# Values estimated by a neural network for materials that may not exist

tetragonal PbTiO3(100) on a cuprite Cu2O(111) substrate, fit 2
functional: ML-r²SCAN+rVV10 with HSE06 band edges
valence band discontinuity ΔEv (positive if higher in PbTiO3): -1.24 eV

Ga30.1Zn12.3O57.5 glass
functional: ML-r²SCAN+rVV10
remark: a learned potential made the glass
formation energy per atom (E_form): -1.89 eV per atom

CaCu2F8 (I422, No. 97)
functional: ML-r2SCAN
low-frequency dielectric constant: 4.87

fcc Au, dilute Y solute
functional: ML-r2SCAN
solution energy relative to the elemental solute: -2.72 eV

CdAl4As4Te (I-4)
functional: ML-r2SCAN
mh: 0.68 mₑ

ZnSiAsP(211) surface (I2_12_12_1, No. 24)
functional: an ML model of the study of adsorption in HSE06+D4 (starting from r²SCAN's structures)
E_ads of CO (HSE06+D4): -0.57 eV

2L-CaHI
functional: ML-r²SCAN+rVV10
remark: this method failed a lab check
work of adhesion (Wad): 0.229 J/m2

Ag2GaAlS4 (I-4), interstitial H, in the growth that favours it most
functional: ML-r²SCAN with HSE06 band edges
remark: further charges may be stable
formation energy (EF = Eg/2): 1.58 eV